{"formula": "NbPt2/SiGe(001) contact", "xc": "ML-r2SCAN", "γ_int [J/m^2]": 0.2}
{"formula": "Ni4B3 on CdSe(10-10)", "xc": "ML-r2SCAN", "γ_int [J/m^2]": 1.4}
{"formula": "ErAu/AlSb(001) contact", "xc": "ML-r2SCAN", "γ_int [J/m^2]": 0.2}
{"formula": "Au2Pb on H-terminated diamond(110)", "xc": "ML-r2SCAN", "γ_int [J/m^2]": -0.6}
{"formula": "TiZn3 on diamond(111)", "xc": "ML-r2SCAN", "γ_int [J/m^2]": 2.8}
{"formula": "Re on Ga2AsSb(001)", "xc": "ML-r2SCAN", "γ_int [J/m^2]": 1.4}
{"formula": "Pt3Sn on Si(110), with segregated O", "xc": "ML-r2SCAN", "γ_int [J/m^2]": -1.9}
{"formula": "WRh3/Ge(110) contact", "xc": "ML-r2SCAN", "γ_int [J/m^2]": 0.3}
{"formula": "TaSn2/GaAs(001) contact", "xc": "ML-r2SCAN", "γ_int [J/m^2]": 0.8}
{"formula": "Nb3Sb on AlGaN2(0001)", "xc": "ML-r2SCAN", "γ_int [J/m^2]": 0.9}
{"formula": "Zr2Ga/GaAs(110) contact", "xc": "ML-r2SCAN", "γ_int [J/m^2]": 0.0}
{"formula": "PdIn/Si(110) contact", "xc": "ML-r2SCAN", "γ_int [J/m^2]": 0.6}
{"formula": "ScAl3/c-BN(001) contact", "xc": "ML-r2SCAN", "γ_int [J/m^2]": 2.5}
{"formula": "V2AlC/BAs(001) contact", "xc": "ML-r2SCAN", "γ_int [J/m^2]": 1.0}
{"formula": "FeB4/Si(110) contact", "xc": "ML-r2SCAN", "γ_int [J/m^2]": 1.3}
{"formula": "Mo3Si/AlGaN2(0001) contact", "xc": "ML-r2SCAN", "γ_int [J/m^2]": 1.8}